Approximate values from a learned model for known or invented materials (not simulated directly):

Q: What does ML-r2SCAN+rVV10 give for cubic LuPd(110) on hexagonal MoTe2(0001) (remark: this method failed a lab check)?
A: The interfacial work of separation is 0.98 J m-2.

Task: estimate the ML-r2SCAN with HSE06 band edges result for C_{N} in molybdenum dinitride (space group P6_3/mmc, No. 194) (remark: further charges may be stable).
Answer: donor level (1+/0) above Ev 0.01 eV

Q: What does ML-hybrid DFT (HSE06) give for calcium ruthenium tin oxide (Ca15RuSn16O48) (space group Cm, No. 8)?
A: The estimated band gap is 1.87 eV.

Task: estimate the ML-DFT (r2SCAN) result for YEr3Sc2Al4In2O18 (space group Pmc21).
Answer: optical dielectric constant 4.01

Q: What does ML-hybrid DFT (HSE06) give for BaAgCuSiS4 (space group P3_1, No. 144)?
A: The estimated band gap is 2.77 eV.

Task: estimate the ML-r2SCAN with HSE06's shift result for Se69Ge14Si10S7 glass (remark: a learned potential made the glass; this method failed a lab check).
Answer: estimated Tauc band gap 1.79 eV

Task: estimate the ML-DFT (r2SCAN) result for a (0001)-oriented surface of Sr-Cu-Er compound Sr2Cu2Er15 (space group R-3m, No. 166).
Answer: surface energy γ 0.87 J m-2

Task: estimate the ML-r2SCAN+rVV10 result for LiAg8SbSe4S3 (space group P-1, No. 2).
Answer: conduction-band effective mass 0.222 m0